Estimates from a network trained on simulations for known or invented materials:

When Sc6IrNi5 (#65) is calculated with ML-r2SCAN, the ratio of absorption cross-section to particle volume for a small sphere suspended in water at wavelengths of 400 to 700 nm is 20.6 μm²/μm³.
When ZrMn5B2 (#71) is calculated with ML-r2SCAN, the ratio of absorption cross-section to particle volume for a small sphere suspended in water at wavelengths of 400 to 700 nm is 12.3 μm²/μm³.
We ran ML-r2SCAN on Ca2Mn5Al4 (#69) and found that its ratio of absorption cross-section to particle volume for a small sphere suspended in water at wavelengths of 400 to 700 nm is 18.9 μm²/μm³.
When NiIn3 (#62) is calculated with ML-r2SCAN, the ratio of absorption cross-section to particle volume for a small sphere suspended in water at wavelengths of 400 to 700 nm is 10.2 μm²/μm³.